| formula | symmetry | case | functional | remark | result |
|---|---|---|---|---|---|
| AgCo3Ca2Na2F17 | P4/nmm, no. 129 | - | ML-r2SCAN+U | without LO-TO splitting | maximum zone-center phonon frequency (no LO-TO splitting) 596 1/cm |
| RuSe2 | Pa-3 | at 300 K | ML-DFT (r2SCAN) | - | isotopically pure lattice thermal conductivity 25.5 W m-1 K-1 |
| P63/mmc Pt2B(10-10) on P42/mnm CoF2(101) | - | - | ML-r2SCAN+rVV10 | this method failed a lab check | W_sep 1.04 J/m2 |
| HgCd3S4 | I-42m, no. 121 | substitutional Li impurity at the Hg site | ML-r2SCAN+rVV10 with HSE06 band edges | further charges may be stable | (+1/0) CTL above the VBM 0.11 eV |
| amorphous Si0.66Mg0.25Ta0.09O1.795 | - | - | ML-DFT (r2SCAN) | a learned potential made the glass | formation energy -2.91 eV/atom |
| Ga2Zn5Mg17Se24 | Pm, no. 6 | - | ML-DFT (r2SCAN) | - | high-frequency dielectric constant ε∞ (r2SCAN) 5.12 |
| Fd-3m Co3O4(110) on Fd-3m La2Hf2O7(110) | - | - | ML-r2SCAN+rVV10 with HSE06 band edges | - | valence band offset (Co3O4 relative to La2Hf2O7) 0.74 eV |
| La2Ga2Te2O | I4/mmm | - | ML-DFT (r2SCAN) | - | estimated bandgap 0.00 eV |